Surrogate-model predictions

Task: estimate the ML-estimated DFT-HSE06 result for the Be–Mo complex (Be_i–Mo_C) in C (Fd-3m, No. 227).
Answer: binding energy (positive if they attract) (Fermi level at mid-gap) 0.88 eV

Task: estimate the ML-estimated DFT-HSE06 result for S on O's site next to Sn on In's site in bixbyite In2O3 (Ia-3).
Answer: binding energy (positive if they attract) (between neutral defects) -0.02 eV

Q: What does ML-predicted DFT-HSE06 give for the Li–Be complex (Li_i–Be_i) in Si?
A: The binding energy (positive if they attract) (Fermi level at the valence band's top) is -0.64 eV.

Task: estimate the estimated DFT-HSE06 result for the O–Co complex (O_i–Co_i) in BN (F-43m, No. 216).
Answer: binding energy (positive if they attract) (Co_i(+1) + O_i(0) → Co_i–O_i(+1)) 0.95 eV

Q: What does ML-DFT-HSE06 give for the C–Ag complex (C_i–Ag_Si) in 4H-SiC?
A: The binding energy (positive if they attract) (between neutral defects) is 3.41 eV.

Q: What does estimated DFT-HSE06 give for the Cr–C complex (Cr_i–C_Hf) in monoclinic HfO2?
A: The binding energy (positive if they attract) (Fermi level at mid-gap) is 2.05 eV.

Task: estimate the ML-predicted DFT-HSE06 result for the Si–In complex (SiGe–InGe) in rutile GeO2.
Answer: binding energy (positive if they attract) (In_Ge(+1) + Si_Ge(0) → In_Ge–Si_Ge(+1)) 0.22 eV

Q: What does ML-predicted DFT-HSE06 give for the Ta–La complex (TaZr–LaZr) in ZrHfO4 (Pc, No. 7) (long-range-ordered alloy)?
A: The binding energy (positive if they attract) (La_Zr(-1) + Ta_Zr(+1) → La_Zr–Ta_Zr(0)) is 0.26 eV.

Task: estimate the ML-estimated DFT-HSE06 result for the Zn–Cu complex (ZnMg–CuMg) in MgO.
Answer: binding energy (positive if they attract) (Cu_Mg(+1) + Zn_Mg(0) → Cu_Mg–Zn_Mg(+1)) 0.23 eV

Q: What does ML-estimated DFT-HSE06 give for the Ga–Be complex (GaO–BeSi) in zircon-type HfSiO4?
A: The binding energy (positive if they attract) (Be_Si(-2) + Ga_O(-3) → Be_Si–Ga_O(-5)) is -2.11 eV.

Q: What does ML-DFT-HSE06 give for the Si–N complex (SiSn–NO) in rutile SnO2 (P4_2/mnm, No. 136)?
A: The binding energy (positive if they attract) (N_O(+4) + Si_Sn(+1) → N_O–Si_Sn(+5)) is 1.61 eV.

Q: What does ML-predicted DFT-HSE06 give for B on Al's site next to C on Al's site in wurtzite AlN (P63mc)?
A: The binding energy (positive if they attract) (B_Al(0) + C_Al(+1) → B_Al–C_Al(+1)) is 0.52 eV.

Task: estimate the ML-estimated DFT-HSE06 result for the Nb–F complex (NbW–FS) in 2H-WS2 (P6_3/mmc, No. 194).
Answer: binding energy (positive if they attract) (Fermi level at the valence band's top) 0.92 eV

Q: What does ML-DFT-HSE06 give for the Cl–B complex (ClN–BGa) in GaN?
A: The binding energy (positive if they attract) (B_Ga(0) + Cl_N(0) → B_Ga–Cl_N(0)) is 1.26 eV.

Task: estimate the estimated DFT-HSE06 result for the Ta–Ga complex (TaIn–GaIn) in InP.
Answer: binding energy (positive if they attract) (Fermi level at mid-gap) 0 eV

Task: estimate the surrogate DFT-HSE06 result for a vacancy of Si next to interstitial K in α-quartz SiO2 (P3221).
Answer: binding energy (positive if they attract) (v_Si(-1) + K_i(+1) → v_Si–K_i(0)) 3.41 eV

Q: What does ML-DFT-HSE06 give for the Sc–Ca complex (ScW–CaW) in 2H-WSe2 (P6_3/mmc, No. 194)?
A: The binding energy (positive if they attract) (between neutral defects) is 1.34 eV.

Task: estimate the ML-predicted DFT-HSE06 result for the Fe–F complex (Fe_i–F_i) in zinc-blende SiGe (long-range-ordered alloy).
Answer: binding energy (positive if they attract) (F_i(+1) + Fe_i(+1) → F_i–Fe_i(+2)) -0.01 eV

Task: estimate the ML-DFT-HSE06 result for the In–Ca complex (InAl–CaAl) in rhombohedral perovskite AlLaO3.
Answer: binding energy (positive if they attract) (Fermi level at the conduction band's bottom) -0.02 eV

Q: What does surrogate DFT-HSE06 give for the Co–Nb complex (Co_i–Nb_Si) in zircon (ZrSiO4)?
A: The binding energy (positive if they attract) (Nb_Si(0) + Co_i(+1) → Nb_Si–Co_i(+1)) is 0.53 eV.

Task: estimate the surrogate DFT-HSE06 result for the H–Ta complex (H_i–Ta_Al) in α-Al2O3.
Answer: binding energy (positive if they attract) (Ta_Al(0) + H_i(+1) → Ta_Al–H_i(+1)) 2.34 eV

Task: estimate the estimated DFT-HSE06 result for Ag on Zr's site next to Al on Zr's site in monoclinic ZrO2 (P21/c).
Answer: binding energy (positive if they attract) (Fermi level at mid-gap) -0.03 eV

Task: estimate the surrogate DFT-HSE06 result for Ge on Y's site next to Mn on Y's site in cubic Y2O3 (Ia-3).
Answer: binding energy (positive if they attract) (Ge_Y(-1) + Mn_Y(-1) → Ge_Y–Mn_Y(-2)) 0.1 eV

Q: What does surrogate DFT-HSE06 give for the vacancy–Ag complex (VSi–AgSi) in beta-Si3N4?
A: The binding energy (positive if they attract) (Fermi level at the valence band's top) is 2.74 eV.

Q: What does estimated DFT-HSE06 give for the N–Zn complex (N_i–Zn_Ga) in monoclinic Ga2O3?
A: The binding energy (positive if they attract) (Fermi level at mid-gap) is 0.77 eV.

Task: estimate the ML-DFT-HSE06 result for Li on Al's site next to Ti on Al's site in zinc-blende AlAs (F-43m).
Answer: binding energy (positive if they attract) (Fermi level at mid-gap) 0.8 eV

Task: estimate the ML-estimated DFT-HSE06 result for the Li–In complex (Li_i–In_Zn) in ZnO.
Answer: binding energy (positive if they attract) (Fermi level at the valence band's top) -0.49 eV

Q: What does ML-DFT-HSE06 give for the Be–Y complex (Be_i–Y_Ca) in CaF2 (Fm-3m, No. 225)?
A: The binding energy (positive if they attract) (between neutral defects) is 0.44 eV.

Q: What does ML-predicted DFT-HSE06 give for Zn on Ti's site next to interstitial vanadium (V, which isn't a vacancy) in rutile TiO2 (P42/mnm)?
A: The binding energy (positive if they attract) (Fermi level at the host's own trapped hole's level) is 0.63 eV.

Q: What does estimated DFT-HSE06 give for the Ta–O complex (TaB–OAs) in cubic BAs?
A: The binding energy (positive if they attract) (Fermi level at mid-gap) is 2.07 eV.